Neural-network predictions

Crystal  Symmetry  Theory  Remark  Estimated volumetric deformation potential of the energy gap [eV]
Dy<sub>2</sub>IrS<sub>6</sub>  No. 14  ML-r2SCAN meta-GGA  4f levels left out  2.18
Ca<sub>3</sub>SiO  No. 221  ML-r2SCAN+rVV10  -  1.87
Ba8SnSe13O2  P21  ML-r2SCAN+rVV10  -  0.44
NaTlHCO₃  #5  ML-r2SCAN+rVV10  -  1.93
AuSbS4  C2/c  ML-r2SCAN meta-GGA  -  1.65
ordered ZnSe<sub>0.875</sub>S<sub>0.125</sub>  No. 216  ML-r2SCAN meta-GGA  -  -4.23
Ge<sub>3</sub>H<sub>2</sub>K<sub>2</sub>O<sub>5</sub>  No. 14  ML-r2SCAN+rVV10  -  0.05
C16H12NiO12  P-1  ML-r2SCAN+rVV10  -  2.65
Ca<sub>4</sub>Nb<sub>2</sub>WO<sub>12</sub>  No. 160  ML-r2SCAN meta-GGA  -  -0.87
Pd<sub>2</sub>V<sub>2</sub>O<sub>7</sub>  No. 15  ML-r2SCAN meta-GGA  -  0.16
Ca<sub>3</sub>IrO<sub>2</sub>(BO<sub>3</sub>)<sub>2</sub>  No. 26  ML-r2SCAN meta-GGA  -  0.44
HMn₅O₁₂  #6  ML-r2SCAN+U+rVV10  -  -0.24
ordered Ca<sub>0.5</sub>Ba<sub>0.5</sub>O  No. 62  ML-r2SCAN meta-GGA  -  0.45
Rb<sub>2</sub>SiI<sub>6</sub>  No. 199  ML-r2SCAN meta-GGA  -  2.01